Estimated by a model fitted to DFT

diamond cubic Si (space group Fd-3m), Be at a site normally held by Si directly beside one B atom in place of a host Si atom by ML-HSE06 -> binding energy (positive if they attract) (between neutral defects) -0.11 eV
orthorhombic NiSi, Sr_Ni with a neighbouring V_Ni by surrogate r2SCAN -> diffusion barrier 2.58 eV
tetragonal rutile SnO2, nearest-neighbour configuration of the Sb_Sn substitutional defect and substitutional La on the Sn site by ML-predicted HSE06 (remark: shallow levels aren't counted) -> ε(+2/+1) above the valence band maximum 0.02 eV
HfZrO4 (space group Pc), one K atom in place of a host Zr atom and Be at a site normally held by Hf on neighbouring sites, an ordered alloy by ML-estimated HSE06 -> binding energy at E_F = the conduction band's bottom -0.08 eV
monoclinic HfO2, interstitial Li next to interstitial Na by ML-HSE06 -> binding energy (positive if they attract) (Li_i(+1) + Na_i(+1) → Li_i–Na_i(+2)) -0.07 eV
zircon (ZrSiO4), B on Si's site next to Cd on Zr's site by ML-estimated HSE06 (remark: shallow levels aren't counted) -> transition level above valence band (-1/-2) 1.8 eV
4H-SiC, gallium at a silicon site paired with a Na_i interstitial by estimated HSE06 -> energy released by the reaction Ga_Si(-1) + Na_i(+1) → Ga_Si–Na_i(0) 0.67 eV
β-Ga2O3, Se_O substitutional defect with Ba substituting for Ga as its nearest neighbour by ML-HSE06 (remark: shallow levels aren't counted) -> transition level above valence band (+3/+1) 1.49 eV
alpha-quartz SiO2 (space group P3221), carbon on the oxygen site paired with an extra, interstitial lithium atom by surrogate HSE06 (remark: shallow levels aren't counted) -> E(+3/+2) − E_VBM 1.06 eV
wurtzite AlN, nearest-neighbour pair of a vacant N site and Ag occupying one Al site by ML-HSE06 -> binding energy (attraction positive) for Ag_Al(-2) + v_N(0) → Ag_Al–v_N(-2) 1.8 eV
bulk 2H-WSe2, complex of a Hf_W substitution and a phosphorus atom occupying a selenium site by ML-predicted HSE06 -> Fermi-level-dependent binding energy at the conduction band's bottom -1.08 eV
BAs, vacancy-mediated Hf_B (V_B partner) in charge state +2, zinc-blende by estimated r2SCAN -> migration enthalpy 3.64 eV
cubic Y2O3, Zn_Y substitution next to substitutional Zn on the Y sublattice by ML-predicted HSE06 -> neutral complex dissociation energy 1.11 eV
zinc-blende InP (space group F-43m), 1NN complex of Cr at an interstitial site with the H interstitial by ML-HSE06 -> binding energy associated with Cr_i(+2) + H_i(+1) → Cr_i–H_i(+3) -0.42 eV
C-type Sc2O3, complex of Ni at a Sc site and P at a Sc site by estimated HSE06 (remark: shallow levels aren't counted) -> location of ε(-3/-4) above the valence band edge 5.23 eV
sapphire (Al2O3), O atom at an interstitial site beside P in place of one Al atom by ML-estimated HSE06 -> binding energy of the pair in charge state -4 0.17 eV